Estimates for ideal, clean interfaces

With ML-estimated r2SCAN+rVV10, we obtain for an YbSi$_2$ (11$\bar{2}$0)/YSi (001) junction an interfacial work of separation of 1.5 J/m^2.
With ML-estimated r2SCAN+rVV10, we obtain for a SrGa$_4$ (103)/Y$_4$C$_5$ (110) junction an interfacial work of separation of 1.5 J/m^2.
With ML-estimated r2SCAN+rVV10, we obtain for Fm-3m ScSe(100) on Pm-3m LuMg(111) an interfacial work of separation of 1.2 J/m^2.
With ML-estimated r2SCAN+rVV10, we obtain for R-3m Sb(01-15) on P4/nmm LaCuOS(001) (remark: this method failed a lab check: work of separation) an interfacial work of separation of 0.9 J/m^2.
With ML-estimated r2SCAN+rVV10, we obtain for a HfW$_2$ (111)/Mo$_2$C (010) junction an interfacial work of separation of 5.5 J/m^2.
Calculations on an AgCu$_2$PS$_4$ (010)/cubic GeTe (111) junction with ML-estimated r2SCAN+rVV10 yield an interfacial work of separation of 0.4 J/m^2.
Calculations on a ZrTe (10$\bar{1}$1)/PdTe$_2$ (0001) junction with ML-estimated r2SCAN+rVV10 yield an interfacial work of separation of 1.9 J/m^2.
Calculations on P213 CoSi(110) on P21/m TaSe3(001) with ML-estimated r2SCAN+rVV10 yield an interfacial work of separation of 0.8 J/m^2.
Calculations on a TiTc (111)/BaAgP (0001) junction with ML-estimated r2SCAN+rVV10 (remark: this method failed a lab check: work of separation) yield an interfacial work of separation of 1.8 J/m^2.
Calculations on a CsPbCl$_3$ (110)/ZnO (11$\bar{2}$0) junction with ML-estimated r2SCAN+rVV10 yield an interfacial work of separation of 0.6 J/m^2.
Calculations on a MoC (10$\bar{1}$0)/bcc W (110) junction with ML-estimated r2SCAN+rVV10 yield an interfacial work of separation of 6.2 J/m^2.
Calculations on a BaAgP (0001)/LaCuOS (101) junction with ML-estimated r2SCAN+rVV10 yield an interfacial work of separation of 0.9 J/m^2.
With ML-estimated r2SCAN+rVV10, we obtain for a Fe$_3$O$_4$ (111)/Pd$_3$Sn (111) junction an interfacial work of separation of 2 J/m^2.
Calculations on a film of Ag (001) on bismite-structured Bi$_2$O$_3$ (010) with ML-estimated r2SCAN+rVV10 (remark: this method failed a lab check: a work of adhesion's change between two substrates) yield an interfacial work of separation of 0.7 J/m^2.
With ML-estimated r2SCAN+rVV10, we obtain for a PtGe (001)/Bi$_2$GeTe$_4$ (0001) junction (remark: this method failed a lab check: work of separation) an interfacial work of separation of 0.5 J/m^2.
With ML-estimated r2SCAN+rVV10, we obtain for a RuAl (100)/NiMnSb (100) junction an interfacial work of separation of 5.3 J/m^2.
Calculations on P63/mmc Ru(10-10) on R-3m RbLaSe2(10-14) with ML-estimated r2SCAN+rVV10 (remark: this method failed a lab check: work of separation) yield an interfacial work of separation of 1.9 J/m^2.
With ML-estimated r2SCAN+rVV10, we obtain for a RbCl (100)/TeO$_2$ (100) junction an interfacial work of separation of 0.3 J/m^2.
Calculations on a Tm (0001)/SrCuAs (10$\bar{1}$0) junction with ML-estimated r2SCAN+rVV10 (remark: this method failed a lab check: work of separation) yield an interfacial work of separation of 2.1 J/m^2.
Calculations on I41/amd TiO2(101) on R3m KBrO3(11-20) with ML-estimated r2SCAN+rVV10 yield an interfacial work of separation of 0.6 J/m^2.
Calculations on a PdCu$_3$ (100)/NbPd$_3$ (001) junction with ML-estimated r2SCAN+rVV10 yield an interfacial work of separation of 3.9 J/m^2.
Calculations on a film of Be (0001) on rock salt-structured NbC (110) with ML-estimated r2SCAN+rVV10 (remark: this method has passed no lab check, and failed one on pairs that react) yield an interfacial work of separation of 3.8 J/m^2.
Calculations on P4/mmm NbIr(110) on Fd-3m Ge(110) with ML-estimated r2SCAN+rVV10 (remark: this method failed a lab check: work of separation) yield an interfacial work of separation of 3.3 J/m^2.
With ML-estimated r2SCAN+rVV10, we obtain for Pm-3m LaSn3(110) on P21/m ZrTe3(001) an interfacial work of separation of 0.9 J/m^2.